formula; space group; system; theory; remark; result
In0.1875Ga0.8125As0.6875P0.3125/Al0.375Ga0.625As interface, pseudomorphic on InP(110); -; -; ML-HSE06 with spin–orbit coupling; this method failed a lab check; conduction band offset (Al0.375Ga0.625As relative to In0.1875Ga0.8125As0.6875P0.3125) 0.3 eV
TbBe9CoNiB2; R-3; (2-1-13) surface; ML-DFT (r2SCAN); -; DFT-r2SCAN adsorption energy of atomic hydrogen -1.0 eV
Pm-3m CsPbF3(110) on I-42d CuGaS2(110); -; -; ML-r2SCAN+rVV10 with HSE06 band edges; -; valence band offset (CsPbF3 relative to CuGaS2) -0.5 eV
trigonal Cl3SbY; P-3, No. 147; (0001) facet; ML-r2SCAN+rVV10; -; surface energy σ 0.1 J/m^2
NiAl(110)/scheelite-type CaMoO4(001); -; -; ML-r2SCAN+rVV10; this method failed a lab check; work of separation W_sep 0.6 J/m^2
SrPt3As; C2/m; -; ML-DFT (r2SCAN); -; elastic shear modulus 42 GPa
Sr3Y2Si3; Pbam; (130) surface; ML-DFT (r2SCAN); -; electron work function 2.7 eV
monoclinic MgPb4S4Se; C2/m, No. 12; -; ML-r2SCAN+rVV10; -; effective mass (holes) 0.28 m0
amorphous B73Sb6Si21; -; -; ML-DFT (r2SCAN); a learned potential made the glass; DC dielectric constant 17
orthorhombic Lu2BeO4 (lutetium beryllium oxide); Fddd, No. 70; V_O; ML-r2SCAN with HSE06 band edges; further charges may be stable; (0/+) CTL above the VBM 3.9 eV
rhombohedral Y3TbO6 (yttrium terbium oxide); R-3, No. 148; Hf_Y; ML-DD-RSH-CAM; "further charges may be stable; 4f levels left out"; (0/+) CTL above the VBM 6.7 eV
AuSn(10-11) [P63/mmc] covered by NbC(100) [Fm-3m]; -; -; ML-r2SCAN+rVV10; this method failed a lab check; work of separation W_sep 1.5 J/m^2
a-ZrO2 covered by BiHf, with 4.5 interfacial O atoms per nm²; -; -; ML-DFT (r2SCAN); "a learned potential made the glass; this method failed a lab check"; eWF 3.6 eV
amorphous Te0.57Nb0.43O2.215; -; -; ML-r2SCAN+rVV10; a learned potential made the glass; E 56 GPa
orthorhombic Br4Ca3N2O12; Cmce, No. 64; H_i; ML-hybrid DFT (HSE06); further charges may be stable; (-/0) CTL above the VBM 2.7 eV
amorphous NbOxNy (O:N = 65:35); -; -; ML-DFT (r2SCAN); a learned potential made the glass; DC dielectric constant 31
a-ZrO2 covered by In3Hf; -; -; ML-DFT (r2SCAN); a learned potential made the glass; W_sep (unrelaxed) 1.0 J/m^2
amorphous SiScBPbOxNy (Si:Sc:B:Pb = 53:26:12:9, O:N = 75:25); -; -; ML-r2SCAN+rVV10; a learned potential made the glass; density 3.4 g/cc
cubic iridium (Ir); Fm-3m, No. 225; Sc as a dilute alloying solute; ML-DFT (r2SCAN); -; dissolution energy from the elemental solute -2.4 eV
Rb2ZnCl4(001) [Pnma]/Ca2Sn(001) [Pnma] stack; -; -; ML-r2SCAN+rVV10 with HSE06 band edges; -; valence band offset (Rb2ZnCl4 relative to Ca2Sn) -5.8 eV
Pb2TaO2(TeO3)2Cl; P21; Pb on Ta's site; ML-hybrid DFT (HSE06); further charges may be stable; (-/0) CTL above the VBM 0.7 eV
KI(100) [Fm-3m]/As2Se3(010) [P21/c] stack; -; -; ML-r2SCAN+rVV10 with HSE06 band edges; -; valence band offset (KI relative to As2Se3) -0.6 eV
cubic TiCrRhZn intermetallic; F-43m, No. 216; -; ML-DFT (r2SCAN); -; elastic shear modulus 80 GPa
hexagonal Lu2Tc3In intermetallic; P63/mmc, No. 194; -; ML-DFT (r2SCAN); -; plasma frequency 3.7 eV